Estimates, from a fitted model

# ML-estimated band gap energy [electron volts]; ML-estimated incompressibility [gigapascals]
Na2Zn3Se4 (P2/c) is 2.8 36.1
Ba0.75Sr1.25ErNbO6 is 3.9 141
KTaN2 is 2.6 72
Ba3V2CuO9 is 2.0 82
K2Ti0.6Ge0.4O3 (No. 63) is 4.0 53
Mg0.78Mn0.22O is 4.6 161
Ba0.0625K1.1875Bi7.25Pb3.5Se15 is 0.47 41.0
Nd6Hf2Zr8O29 is 4.8 163